Rough figures, taken from calculations and perturbed at random

Calculations on the Sc–Sc complex (ScMg–ScMg) in MgO (magnesia) with approximate HSE06 yield a transition level above valence band (+2/+1) of 4.99 eV.